These calculated values have been blurred a little, so none is exact.

In this work, the electron barrier for Ga on Ga2AsP(001) (remark: this method failed a lab check: a barrier's change between two contacts on one III–V crystal; this method failed a lab check: a barrier's change between two nitrides or other such compounds on Si or Ge) at the approximate r²SCAN with HSE06 band edges level is 1.27 eV.
With the approximate PBE0 functional, the binding energy (positive if they attract) (C_N(+1) + Li_Al(+1) → C_N–Li_Al(+2)) for the Li_Al–C_N complex in w-AlN (remark: C_N–Li_Al(+2) has rearranged away from the named sites; C_N–Li_Al can rearrange into a lower defect) works out to 4.3 eV.
[approximate HSE06] The metastable transition level above valence band (0/-1) for a C_La center in hexagonal La2O3 (remark: C_La can rearrange into a lower defect) is about 3.6 eV.
For the shift of the electron barrier of S at void site 1 (neighbors: 1 Ti, 3 Ge, 3 Si) in the film of an a-Ti0.50(Si,Ge)0.50/Si0.5Ge0.5 contact (wide sample 3), approximate r²SCAN (VASP, relaxed, k points: 3) yields about -0.2 eV.
System: N migration by the vacancy mechanism in MgO (Fm-3m, rock-salt, on O's site, paired with a vacancy of O, charge -1); functional: approximate r2SCAN; top of the highest hop in which the guest moves: 5.2 eV.
For the β-Al0.75In0.25GaO3/β-Al0.75Ga1.25O3 interface, coherently strained to (010)-oriented β-Ga2O3 (remark: this method failed a lab check: barrier for holes), the hole barrier from the first layer into the second expected from approximate dielectric-dependent hybrid + SOC is about 0.0 eV.
Approximate r2SCAN metastable transition level above valence band (-1/-2) for the H_i–F_i complex in monoclinic HfO2 (remark: F_i–H_i can rearrange into a lower defect): about 2.65 eV.
The migration barrier (in all three dimensions) that approximate HSE06 assigns to In interstitial migration in tetragonal SrTiO3 (3+ charge state) is about 1.38 eV.
For reference, the approximate HSE06 migration barrier (in all three dimensions) for Si interstitial migration in zinc-blende GaAs (neutral charge state) is 0.89 eV.
As for substitutional Pb on Ge or Si sites at the Si0.5Ge0.5/Si(110) interface (areal density 1.19 × 10¹⁴ cm⁻²) (remark: the alloy is an ordered stand-in), the energy relative to the main interface site (in place of Si, in the second atomic layer of Si) with approximate r2SCAN comes out at about 0.0 eV.
Density functional theory with approximate HSE06 (Ansatz, unrelaxed, spin orbit: False) puts the segregation energy from the bulk for Sb_Si at the a-Ti0.50(Si,Ge)0.50/Si0.5Ge0.5 interface (layer 1, site 5, neighbors: 4 Ti + 2 Si, wide sample 4) at about -0.9 eV.
Using approximate PBE0, we find that the transition level above valence band (-2/-4) for the O_i–O_i complex in monoclinic InGaZnO4 (P2/m, alloy in an ordered configuration) (remark: O_i–O_i(-4) may not be converged; at or just beyond a band edge in HSE06) is 3.74 eV.
